# Predictions of a model fitted to DFT for known or invented materials

We ran ML-r2SCAN0 on Sr<sub>3</sub>HfO<sub>5</sub> (C2) and found that its total (electronic + ionic) dielectric constant is 14.6.
When melt-quenched amorphous SiSrYO<sub>x</sub> (Si:Sr:Y = 53:39:8) is calculated with ML-r2SCAN+rVV10 (remark: a learned potential made the glass), the ρ is 3.58 g/cm³.
We ran ML-r2SCAN meta-GGA on S and Ta on each other's sites in Ta3S (P42/nbc) (charge: 0) and found that its formation energy of a pair of neighbouring anti-site defects is 2.94 eV.
When ScSi on GaAs(001) is calculated with ML-r2SCAN meta-GGA, the interfacial energy is -0.26 J m-2.
We ran ML-r2SCAN+rVV10 with HSE06 band edges on Ni at the Zn position in MgHgZn<sub>2</sub>Se<sub>4</sub> (I-42m) (in the growth that favours it most) (remark: further charges may be stable) and found that its defect formation energy at mid-gap is 0.55 eV.
We ran ML-HSE06 hybrid DFT on CsKNaTaSe4 (P-1) and found that its optical permittivity ε<sub>opt</sub> is 3.79.
When Fddd Ag2SO4(011) on F-43m CdS(110) is calculated with ML-r2SCAN+rVV10 with HSE06 band edges, the valence band step from the substrate to the film is -0.41 eV.
We ran ML-r2SCAN+rVV10, quasi-harmonic to first order on Er<sub>4</sub>GeTe<sub>3</sub> (Pm-3m) and found that its r²SCAN orientation-averaged coefficient of linear thermal expansion at 300 K is 11.7 10⁻⁶/K.